Estimates for ideal, clean interfaces

In(110) [I4/mmm]/NbAs(103) [I4₁md] interface by ML-estimated r²SCAN+rVV10 => work of separation 1.37 J/m²
MoS₂(0001) [R3m]/RuGa₂(001) [Fddd] interface by ML-estimated r²SCAN+rVV10 => work of separation 0.73 J/m²
Ce(111) bonded to zircon-type HfSiO₄(101) by ML-estimated r²SCAN+rVV10 (remark: this method failed a lab check: a work of adhesion's change between two substrates) => work of separation 2.08 J/m²
NbSi₂(0001) [P6₂22]/NbIr(101) [P4/mmm] interface by ML-estimated r²SCAN+rVV10 => work of separation 4.69 J/m²
Rb₂Te(111) [Fm-3m]/ScVO₄(100) [I4₁/amd] interface by ML-estimated r²SCAN+rVV10 => work of separation 0.28 J/m²
Tm(0001) [P6₃/mmc]/YPt₂(111) [Fd-3m] interface by ML-estimated r²SCAN+rVV10 => work of separation 3.89 J/m²
Ni₃Ge(110) [Pm-3m]/IrO₂(100) [P4₂/mnm] interface by ML-estimated r²SCAN+rVV10 => work of separation 3.22 J/m²
W₂C(101) [Pbcn]/BaSe₃(100) [P-42₁m] interface by ML-estimated r²SCAN+rVV10 (remark: this method failed a lab check: work of separation) => work of separation 2.91 J/m²
CdP₂(010) [Pna2₁]/ZnS(110) [F-43m] interface by ML-estimated r²SCAN+rVV10 => work of separation 0.5 J/m²
CuSe₂(101) [Pnnm]/CdZnTe₂(100) [P-4m2] [zincblende (110)] interface by ML-estimated r²SCAN+rVV10 (remark: this method failed a lab check: work of separation) => work of separation 0.35 J/m²
InSe(0001) [P-6m2]/Ba₂HfS₄(001) [I4/mmm] interface by ML-estimated r²SCAN+rVV10 => work of separation 0.3 J/m²
W₅Si₃(110) [I4/mcm]/ScAlCO(01-12) [R-3m] interface by ML-estimated r²SCAN+rVV10 (remark: this method failed a lab check: work of separation) => work of separation 1.9 J/m²
NbRu(111) [P4/mmm]/CaMg₂As₂(10-11) [P-3m1] interface by ML-estimated r²SCAN+rVV10 (remark: this method failed a lab check: work of separation) => work of separation 2.23 J/m²
CaTi₂O₄(010) [Cmcm]/GaN(110) [F-43m] interface by ML-estimated r²SCAN+rVV10 (remark: this method failed a lab check: work of separation) => work of separation 2.19 J/m²
Ag(110) [Fm-3m]/SmRh(110) [Pm-3m] interface by ML-estimated r²SCAN+rVV10 => work of separation 2.26 J/m²
Ti₂AlN(0001) [P6₃/mmc]/SnSe₂(0001) [P-3m1] interface by ML-estimated r²SCAN+rVV10 (remark: this method failed a lab check: work of separation) => work of separation 4.04 J/m²